Machine-learning estimates, not calculations

ML-predicted HSE06 predicts that Y migration by the vacancy mechanism in HfO2 (Pca21) (polar orthorhombic, on Hf's site, paired with a vacancy of Hf, charge -5) has a migration barrier of 2.81 eV.

surrogate HSE06 predicts that vacancy-assisted diffusion of substitutional As on O sites in rutile tin(IV) oxide (P4₂/mnm) (singly positive) has a migration barrier of 2.62 eV.

estimated r2SCAN predicts that interstitial S diffusion in 4H-carborundum (P6₃mc) (doubly negative) has a migration barrier of 1.7 eV.

surrogate r2SCAN gives interstitial Ni diffusion in bixbyite diindium trioxide (Ia3̄) (triply positive) a migration barrier of 1.19 eV.